Estimates for ideal, clean interfaces

[surrogate r²SCAN+rVV10] PtAl(100) [P2_13] deposited on TiH2(101) [I4/mmm]: W_sep = 2.02 J/m2
[surrogate r²SCAN+rVV10] BAs(100) [F-43m] deposited on TbN(100) [Fm-3m]: W_sep = 2.37 J/m2
[surrogate r²SCAN+rVV10] Pd5B2(100) [C2/c] deposited on W5Si3(101) [I4/mcm]: W_sep = 4.02 J/m2
[surrogate r²SCAN+rVV10] Ta2GaC(0001) [P6_3/mmc] deposited on Nb6C5(11-1) [C2/m]: W_sep = 4.22 J/m2
[surrogate r²SCAN+rVV10] Pa-3 CoS2(100) on Pm-3m HoTl(100): W_sep = 4.04 J/m2
[surrogate r²SCAN+rVV10] RhTe(10-11) [P6_3/mmc] deposited on BaO(100) [Fm-3m] (remark: this method failed a lab check: work of separation): W_sep = 0.89 J/m2
[surrogate r²SCAN+rVV10] TbHg(100) [Pm-3m] deposited on RbErS2(10-14) [R-3m] (remark: this method failed a lab check: work of separation): W_sep = 1.63 J/m2
[surrogate r²SCAN+rVV10] SrTiO3(100) [Pm-3m] deposited on Nd2O2Se(01-11) [P-3m1]: W_sep = 1.55 J/m2
[surrogate r²SCAN+rVV10] Aem2 Bi2TeO5(100) on R-3m KLaTe2(11-20): W_sep = 0.58 J/m2
[surrogate r²SCAN+rVV10] F-43m InSb(100) on I4/mmm Ca4Sb2O(001): W_sep = 0.7 J/m2
[surrogate r²SCAN+rVV10] YPt3(100) [Pm-3m] deposited on AlGaAs2(001) [P-4m2] [zincblende (100)] (remark: this method failed a lab check: work of separation): W_sep = 2.5 J/m2
[surrogate r²SCAN+rVV10] Pbam Pb3O4(100) on P-3m1 Cs2PtC2(11-20): W_sep = 0.92 J/m2
[surrogate r²SCAN+rVV10] Al(111) [Fm-3m] deposited on RbCl(100) [Fm-3m] (remark: this method failed a lab check: work of separation): W_sep = 0.27 J/m2
[surrogate r²SCAN+rVV10] CaAg(010) [Cmcm] deposited on VIr3(111) [Pm-3m]: W_sep = 2.67 J/m2
[surrogate r²SCAN+rVV10] YSb(100) [Fm-3m] deposited on Ba3Nb2O8(0001) [R-3m] (remark: this method failed a lab check: work of separation): W_sep = 0.27 J/m2
[surrogate r²SCAN+rVV10] LuRh2(110) [Fd-3m] deposited on YZn(100) [Pm-3m]: W_sep = 4.08 J/m2
[surrogate r²SCAN+rVV10] ZrN(100) [Fm-3m] deposited on InGaAs2(100) [P-4m2] [zincblende (110)] (remark: this method failed a lab check: work of separation): W_sep = 1.22 J/m2
[surrogate r²SCAN+rVV10] Hf3Si2(111) [P4/mbm] deposited on SrMg2As2(0001) [P-3m1] (remark: this method failed a lab check: work of separation): W_sep = 1.5 J/m2
[surrogate r²SCAN+rVV10] Fm-3m Ir(111) on Immm Nb3B4(001): W_sep = 5.47 J/m2
[surrogate r²SCAN+rVV10] ZrMo2(100) [Fd-3m] deposited on K3OI(100) [Pm-3m] (remark: this method failed a lab check: work of separation): W_sep = 2.36 J/m2
[surrogate r²SCAN+rVV10] InI(010) [Cmcm] deposited on Ca4Sb2O(001) [I4/mmm]: W_sep = 0.59 J/m2
[surrogate r²SCAN+rVV10] LaP(100) [Fm-3m] deposited on HfO2(111) [Fm-3m]: W_sep = 0.74 J/m2
[surrogate r²SCAN+rVV10] TiAl(110) [P4/mmm] deposited on TiRu(100) [Pm-3m]: W_sep = 4.93 J/m2
[surrogate r²SCAN+rVV10] TiSe(10-10) [P6_3/mmc] deposited on Ta3B2(111) [P4/mbm]: W_sep = 2.76 J/m2
[surrogate r²SCAN+rVV10] PtCoO2(0001) [R-3m] deposited on Ti3Al(0001) [P6_3/mmc]: W_sep = 7.86 J/m2
[surrogate r²SCAN+rVV10] HoRh(110) [Pm-3m] deposited on ZnO(10-10) [P6_3mc] (remark: this method failed a lab check: work of separation): W_sep = 2.25 J/m2
[surrogate r²SCAN+rVV10] Ru5Si3(100) [Pbam] deposited on BaCl2(001) [Pnma] (remark: this method failed a lab check: work of separation): W_sep = 0.86 J/m2
[surrogate r²SCAN+rVV10] V3S(110) [I-42m] deposited on PdSi(111) [Pnma]: W_sep = 2.77 J/m2
[surrogate r²SCAN+rVV10] InP(110) [F-43m] deposited on LaScO3(100) [Pnma]: W_sep = 1.29 J/m2
[surrogate r²SCAN+rVV10] Ni3Sn4(001) [C2/m] deposited on InAs(100) [F-43m] (remark: this method failed a lab check: work of separation): W_sep = 1.63 J/m2
[surrogate r²SCAN+rVV10] Ti(10-11) [P6_3/mmc] deposited on NaBr(100) [Fm-3m] (remark: this method failed a lab check: work of separation): W_sep = 0.55 J/m2
[surrogate r²SCAN+rVV10] HfW2(110) [Fd-3m] deposited on Ni2Si(100) [Pnma]: W_sep = 5.25 J/m2